Pd3P2S8 (No. 164) was studied in ML-HSE, where its ion-clamped dielectric constant equals 5.6. Within ML-r2SCAN+rVV10, Fr9Cs3H2Br10 (C2/m) is found to have a hole effective mass mh* of 15 m0. Al0.75Ga0.25N/In0.125Ga0.875N on Al0.1875Ga0.8125N(10−10) was studied in ML-HSE06 with spin–orbit coupling (remark: this method failed a lab check), where its valence band step from In0.125Ga0.875N to Al0.75Ga0.25N equals -0.7 eV. Within an ML model of a dielectric-dependent hybrid with spin–orbit coupling, NaTaO3/NaSbO3 on AgNbO3(001) (remark: this method failed a lab check) is found to have a conduction band step from NaTaO3 to NaSbO3 of -1.6 eV. Within ML-HSE06+D3, CoSiO4 (No. 10) is found to have an estimated electronic band gap of 1.8 eV. Within ML-r²SCAN, the (210) surface of BaHfBeCo4Ge7 (Pnma) is found to have an oxygen adsorption energy calculated with the r²SCAN functional of -1.2 eV. Within ML-HSE, yttrium lead oxide (Y2PbO) (No. 129) is found to have an estimated electronic band gap of 0.0 eV. the Si0.84375Ge0.15625–Hg0.3125Zn0.6875S0.75Te0.25 heterointerface, strained to Si0.5Ge0.5 (001) was studied in ML-HSE06 with spin–orbit coupling (remark: this method failed a lab check), where its conduction band step from Si0.84375Ge0.15625 to Hg0.3125Zn0.6875S0.75Te0.25 equals 0.0 eV. Within ML-r2SCAN+rVV10 with HSE06 band edges, hexagonal Pd2Si(10-10)/chalcopyrite CuAlTe2(001) (remark: this method failed a lab check) is found to have an Ec − EF at the interface of 1.7 eV. Within ML-r2SCAN+rVV10, a neutral Sn vacancy in SnSe2 (Fdd2) (Sn-rich) is found to have a formation enthalpy of 1.9 eV. Within ML-r²SCAN, the Ta-Nb-Ga-W compound Ta2Nb5Ga2W2 (No. 149) is found to have an estimated electronic band gap of 0.0 eV. Within ML-r²SCAN, the Ti-Pd-Cu compound Ti5Pd4Cu (No. 47) is found to have an intraband plasma frequency of 4.2 eV. the Mg-Cu-Ga compound Mg3Cu4Ga2 (No. 12) was studied in ML-r²SCAN, where its estimated electronic band gap equals 0.0 eV. Within ML-r2SCAN+rVV10 with HSE06 band edges, the orthorhombic NiFe2O4(010) [spinel (110)]/cubic Rb2Se(111) interface is found to have a valence band step from Rb2Se to NiFe2O4 of -1.0 eV. amorphous 82.5SiO2-14.4MgO-3.1Y2O3 (mol%) was studied in ML-r²SCAN (remark: a learned potential made the glass), where its ΔEf equals -3.0 eV atom⁻¹. Within ML-r2SCAN+rVV10, 1L phosphorene in contact with NbN(100) is found to have an unrelaxed separation energy per unit area of 1.6 J/m^2. Within ML-r²SCAN, calcium germanide (CaGe8) (No. 186) is found to have a bulk modulus of 62 GPa. Ta2TeAs2Se3 (C2/m) was studied in ML-r2SCAN+rVV10, where its intraband plasma frequency equals 2.2 eV. the Sr-Hg compound SrHg2 (No. 8) was studied in ML-r²SCAN (remark: without LO-TO splitting), where its ω_max(Γ) equals 119 cm⁻¹. Within ML-r2SCAN+rVV10, Ba8As5I (No. 82) is found to have a hole effective mass mh* of 0.9 m0. Within ML-r2SCAN+rVV10, amorphous In48Ga37Ge11Al4 oxide (remark: a learned potential made the glass) is found to have an elastic modulus (E) of 107 GPa. Aluminum on the selenium site (AlSe) in silver aluminum selenide (AgAlSe2) (No. 122) was studied in ML-r2SCAN with HSE06 band edges (remark: further charges may be stable), where its transition level ε(0/+) measured from the VBM equals 1.2 eV. Within ML-r2SCAN+rVV10, a-Al0.62Zr0.23Si0.15O1.188N0.335 (remark: a learned potential made the glass) is found to have an energy of formation of -2.8 eV atom⁻¹. barium scandium gallium oxide (Ba2ScGaO5) (No. 46) was studied in ML-GW (G0W0@r2SCAN), where its estimated electronic band gap equals 5.0 eV.